ordered CdSe₀.₈S₀.₂ in R3m, (112̄0) surface plane, from the bulk band edges | ML-r2SCAN+rVV10 | ionization potential: 5.99 eV
Be₂CON₂ in Pm, (001) surface plane, from the bulk band edges | ML-HSE06 | ionization potential: 7.08 eV
Cu₃V₇O₁₉ in P6₃/m, (0001) surface plane, from the bulk band edges | ML-r2SCAN | ionization potential: 6.25 eV
Ca₆HfO₈ in Fm3̄m, (110) surface plane, from the bulk band edges | ML-r2SCAN | ionization potential: 4.72 eV
čejkaite (Na₄UO₂(CO₃)₃) in Cc, (010) surface plane, from the bulk band edges | ML-HSE06 | ionization potential: 7.07 eV
columbite-(Fe) (FeNb₂O₆), (021) surface plane, from the bulk band edges | ML-HSE06 | ionization potential: 6.11 eV
ordered Hg₀.₅Mg₀.₅S in Cm, (010) surface plane, from the bulk band edges | ML-HSE06 | ionization potential: 6.61 eV
Cr₂Se₄O₁₁ in P2₁/c, (001) surface plane, from the bulk band edges | ML-r2SCAN+U | ionization potential: 6.54 eV
Al₂Sn₂O₇ in C2/c, (001) surface plane, from the bulk band edges | ML-HSE06 | ionization potential: 8.11 eV
SrMgGe₂O₆ in C2/c, (001) surface plane, from the bulk band edges | ML-r2SCAN | ionization potential: 6.44 eV
Al4CdO7 in Pmn21, (010) surface, from the bulk band edges | ML-HSE06 | ionization potential: 8.86 eV
BaNa₂LiMgI₇ in P1̄, (011) surface plane, from the bulk band edges | ML-r2SCAN+rVV10 | ionization potential: 6.37 eV
NiMoO₄ in P2₁/c, (111) surface plane, from the bulk band edges | ML-HSE06 | ionization potential: 8.67 eV
CdBe₂S₃ in Fdd2, (010) surface plane, from the bulk band edges | ML-r2SCAN+rVV10 | ionization potential: 6.36 eV
HgPtF₆ in R3̄, (112̄6) surface plane, from the bulk band edges | ML-r2SCAN | ionization potential: 8.57 eV
Cs₂Pt₃US₆ in Fmmm, (311) surface plane, from the bulk band edges | ML-r2SCAN | ionization potential: 4.55 eV